1. BaSr$_{10}$HgTe$_{6}$S$_{6}$ [R$\bar{3}$m, #166]: ML-r2SCAN+rVV10 G-modulus 25.0 GPa
2. Sr$_{3}$SiRuO$_{7}$ [I4mm, #107]: ML-r2SCAN+U G-modulus 80 GPa
3. TiTaMoGa intermetallic [P4mm, #99]: ML-r2SCAN meta-GGA G-modulus 79 GPa
4. Ti$_{5}$RuPd$_{4}$ intermetallic [P4/mmm, #123]: ML-r2SCAN meta-GGA G-modulus 51 GPa
5. LaAgPd$_{5}$ThS$_{8}$ [Pmm2, #25]: ML-r2SCAN meta-GGA G-modulus 31.4 GPa
6. OsW$_{17}$S$_{36}$ (osmium tungsten sulfide) [Amm2, #38]: ML-r2SCAN meta-GGA G-modulus 33.7 GPa
7. La4Zn2GaGe [P4/nmm]: ML-r2SCAN meta-GGA G-modulus 26.1 GPa
8. MnSnTe$_{2}$ (manganese tin telluride) [Pmn2$_{1}$, #31]: ML-r2SCAN+rVV10 G-modulus 15.9 GPa
9. Ca3Au2Ge4 [C2/m]: ML-r2SCAN meta-GGA G-modulus 34.0 GPa
10. TiCr4Ge2 [Pnnm]: ML-DFT (PBEsol) G-modulus 96 GPa
11. SrTiF6 [I4/m]: ML-r2SCAN meta-GGA G-modulus 15.9 GPa
12. CsBa2RuNb2O9 [P63/mmc]: ML-r2SCAN meta-GGA G-modulus 80 GPa